Predictions of a model fitted to DFT for materials that may not exist (not simulated directly).

When a stack with Tb oxide between amorphous SiO2 and amorphous HfO2 at a coverage of 10.9×10¹⁴ cations/cm² is calculated with ML-DFT-r2SCAN (remark: a learned potential made the glass; this method failed a lab check; the HfO2 is largely crystalline), the ΔV_T is -0.410 V.
We ran ML-DFT-r2SCAN on amorphous SiO2/HfO2 with an oxide layer of 50% Li and 50% Zr (remark: a learned potential made the glass; this method failed a lab check; the HfO2 is largely crystalline) and found that its ΔV_T is -0.561 V.
When an amorphous SiO2/HfO2 gate stack with 75% Sn–25% Be oxide dipole layer is calculated with ML-DFT-r2SCAN (remark: a learned potential made the glass; this method failed a lab check; the HfO2 is largely crystalline), the ΔV_T is 0.003 V.
We ran ML-DFT-r2SCAN on amorphous SiO2/HfO2 with an oxide layer of 50% Hg and 50% Mo (remark: a learned potential made the glass; this method failed a lab check; the HfO2 is largely crystalline) and found that its ΔV_T is -0.660 V.
When amorphous SiO2/HfO2 with an oxide layer of Ho is calculated with ML-DFT-r2SCAN (remark: a learned potential made the glass; this method failed a lab check; the HfO2 is largely crystalline), the ΔV_T is -0.340 V.
We ran ML-DFT-r2SCAN on an amorphous SiO2/HfO2 gate stack with 50% Ag–50% Zr oxide dipole layer (remark: a learned potential made the glass; this method failed a lab check; the HfO2 is largely crystalline) and found that its ΔV_T is -0.677 V.
When an amorphous SiO2/HfO2 gate stack with 75% Ca–25% C oxide dipole layer is calculated with ML-DFT-r2SCAN (remark: a learned potential made the glass; this method failed a lab check; the HfO2 is largely crystalline), the ΔV_T is -0.805 V.
We ran ML-DFT-r2SCAN on an amorphous SiO2/HfO2 gate stack with 75% Na–25% Sc oxide dipole layer (remark: a learned potential made the glass; this method failed a lab check; the HfO2 is largely crystalline) and found that its ΔV_T is -1.308 V.
When an amorphous SiO2/HfO2 gate stack with 75% Y–25% P oxide dipole layer is calculated with ML-DFT-r2SCAN (remark: a learned potential made the glass; this method failed a lab check; the HfO2 is largely crystalline), the ΔV_T is -0.345 V.
When an amorphous SiO2/HfO2 gate stack with 75% Ta–25% Po oxide dipole layer is calculated with ML-DFT-r2SCAN (remark: a learned potential made the glass; this method failed a lab check; the HfO2 is largely crystalline), the ΔV_T is -0.675 V.
When an amorphous SiO2/HfO2 gate stack with 75% Bi–25% Mg oxide dipole layer is calculated with ML-DFT-r2SCAN (remark: a learned potential made the glass; this method failed a lab check; the HfO2 is largely crystalline), the ΔV_T is -0.658 V.
We ran ML-DFT-r2SCAN on amorphous SiO2/HfO2 with an oxide layer of 50% Ba and 50% In (remark: a learned potential made the glass; this method failed a lab check; the HfO2 is largely crystalline) and found that its ΔV_T is -0.909 V.
When an amorphous SiO2/HfO2 gate stack with 75% Mo–25% U oxide dipole layer is calculated with ML-DFT-r2SCAN (remark: a learned potential made the glass; this method failed a lab check; the HfO2 is largely crystalline), the ΔV_T is -0.240 V.
When an amorphous SiO2–HfO2 dielectric stack incorporating an interlayer of strontium oxide is calculated with ML-DFT-r2SCAN (remark: a learned potential made the glass; this method failed a lab check; the HfO2 is largely crystalline), the ΔV_T is -1.148 V.
We ran ML-DFT-r2SCAN on an amorphous SiO2/HfO2 gate stack with 75% Lu–25% Ta oxide dipole layer (remark: a learned potential made the glass; this method failed a lab check; the HfO2 is largely crystalline) and found that its ΔV_T is -0.140 V.
When an amorphous SiO2/HfO2 gate stack with 50% Rb–50% Pr oxide dipole layer is calculated with ML-DFT-r2SCAN (remark: a learned potential made the glass; this method failed a lab check; the HfO2 is largely crystalline), the ΔV_T is -1.330 V.